Ac2HfSe (R-3m), (10-14) surface
functional: ML-r2SCAN+rVV10
surface energy: 0.75 J/m²